Values estimated by a neural network for materials that may not exist (not first-principles results):

formula  symmetry  method  conduction-band spin splitting Δc [meV]
NaSiB3  P42/m  ML-r2SCAN with spin–orbit coupling  0
CdZnS2  R3m  ML-r2SCAN with spin–orbit coupling  0
Na2BaSnS4  R3c  ML-r2SCAN with spin–orbit coupling  0
BaSrCa2V4O14  R-3m  ML-r2SCAN with spin–orbit coupling  0
Ba4CeTiO8  Cmmm  ML-r2SCAN with spin–orbit coupling  0
Tl3(YF4)F2  Cmcm  ML-r2SCAN with spin–orbit coupling  0
BaCa3C4O12  P3c1  ML-r2SCAN with spin–orbit coupling  0
LiBe2BO4  P2_1/m  ML-r2SCAN with spin–orbit coupling  0
LaMgGeF  P4/nmm  ML-r2SCAN with spin–orbit coupling  0
Tl6I5Br  C2/m  ML-r2SCAN with spin–orbit coupling  0
YZn2NbO6  R3  ML-r2SCAN with spin–orbit coupling  6
Pb2(CBr2)Cl2  C2/m  ML-r2SCAN with spin–orbit coupling  0
BaSr3Bi2O  P4_2/mcm  ML-r2SCAN with spin–orbit coupling  0
SnCl2O6F2  P2_1  ML-r2SCAN with spin–orbit coupling  0
Li5AlTl3F13  C2  ML-r2SCAN with spin–orbit coupling  8
RbPaCl14  P1  ML-r2SCAN with spin–orbit coupling  10